Surrogate-model predictions for known or invented materials (not first-principles results):

ML-r2SCAN+rVV10 with HSE06 band edges gives monolayer MoSi2N4 on Al(100) (remark: this method failed a lab check) a Schottky barrier to the conduction band of 0.6 eV.
ML-r2SCAN+rVV10 with HSE06 band edges predicts that single-layer arsenene/Ga(010) (remark: this method failed a lab check) has a Schottky barrier to the conduction band of 0.7 eV.
ML-r2SCAN+rVV10 with HSE06 band edges predicts that monolayer PbI2 on Sn(101) (remark: this method failed a lab check) has a Schottky barrier to the conduction band of -0.1 eV.
ML-r2SCAN+rVV10 with HSE06 band edges gives single-layer Bi2Te3/ZrTe2 (remark: this method failed a lab check) a Schottky barrier to the conduction band of -0.1 eV.
ML-r2SCAN+rVV10 with HSE06 band edges gives monolayer ZrSe2 on Ti(10-11) (remark: this method failed a lab check) a Schottky barrier to the conduction band of 0.4 eV.
ML-r2SCAN+rVV10 with HSE06 band edges predicts that monolayer ZrSe2 on Ti(10-10) (remark: this method failed a lab check) has a Schottky barrier to the conduction band of 0.5 eV.
ML-r2SCAN+rVV10 with HSE06 band edges predicts that single-layer α-In2Se3 (octahedral In down)/Ir(110) (remark: this method failed a lab check) has a Schottky barrier to the conduction band of -0.3 eV.
ML-r2SCAN+rVV10 with HSE06 band edges predicts that monolayer SnSe on Ir(111) (remark: this method failed a lab check) has a Schottky barrier to the conduction band of 0.8 eV.
ML-r2SCAN+rVV10 with HSE06 band edges gives single-layer h-BN/Bi(01-12) (remark: this method failed a lab check) a Schottky barrier to the conduction band of 2.9 eV.
ML-r2SCAN+rVV10 with HSE06 band edges gives monolayer α-In2Se3 (tetrahedral In down) on Zn(0001) (remark: this method failed a lab check) a Schottky barrier to the conduction band of 0.2 eV.
ML-r2SCAN+rVV10 with HSE06 band edges gives monolayer WSi2N4 on ZrSiSe (remark: this method failed a lab check) a Schottky barrier to the conduction band of 2.0 eV.
ML-r2SCAN+rVV10 with HSE06 band edges predicts that single-layer MoS2/V(110) (remark: this method failed a lab check) has a Schottky barrier to the conduction band of 0.9 eV.
ML-r2SCAN+rVV10 with HSE06 band edges predicts that single-layer ZrNCl/Re(0001) (remark: this method failed a lab check) has a Schottky barrier to the conduction band of 0.1 eV.
ML-r2SCAN+rVV10 with HSE06 band edges predicts that single-layer α-In2Se3 (octahedral In down)/Ru(10-11) (remark: this method failed a lab check) has a Schottky barrier to the conduction band of -0.1 eV.
ML-r2SCAN+rVV10 with HSE06 band edges gives single-layer GaS/Pt(110) (remark: this method failed a lab check) a Schottky barrier to the conduction band of 1.0 eV.
ML-r2SCAN+rVV10 with HSE06 band edges predicts that single-layer SnS/Ru(0001) (remark: this method failed a lab check) has a Schottky barrier to the conduction band of 0.8 eV.
ML-r2SCAN+rVV10 with HSE06 band edges gives single-layer BiOCl/Cu(110) (remark: this method failed a lab check) a Schottky barrier to the conduction band of -0.4 eV.
ML-r2SCAN+rVV10 with HSE06 band edges gives single-layer Bi2Te3/CoSi2(110) (remark: this method failed a lab check) a Schottky barrier to the conduction band of -0.6 eV.
ML-r2SCAN+rVV10 with HSE06 band edges predicts that single-layer α-In2Se3 (octahedral In down)/PdBi2 (remark: this method failed a lab check) has a Schottky barrier to the conduction band of -0.5 eV.
ML-r2SCAN+rVV10 with HSE06 band edges predicts that monolayer SnO on TiS2 (remark: this method failed a lab check) has a Schottky barrier to the conduction band of 3.2 eV.
ML-r2SCAN+rVV10 with HSE06 band edges predicts that single-layer ZrS2/Pd(110) (remark: this method failed a lab check) has a Schottky barrier to the conduction band of 0.6 eV.
ML-r2SCAN+rVV10 with HSE06 band edges predicts that single-layer MoS2/NbN(100) (remark: this method failed a lab check) has a Schottky barrier to the conduction band of 0.3 eV.
ML-r2SCAN+rVV10 with HSE06 band edges gives single-layer SnS/Ru(10-10) (remark: this method failed a lab check) a Schottky barrier to the conduction band of 0.5 eV.
ML-r2SCAN+rVV10 with HSE06 band edges predicts that single-layer WSe2/Zn(0001) (remark: this method failed a lab check) has a Schottky barrier to the conduction band of 0.7 eV.